compound  space group  system  theory  remark  result
AgHg  Pmma  -  ML-DFT-r2SCAN  -  predicted band gap 0.0 eV
Mg8Te7S  P-43m  C on S's site  ML-DFT-HSE06  further charges may be stable  (−/0) charge transition level above the VBM 1.2 eV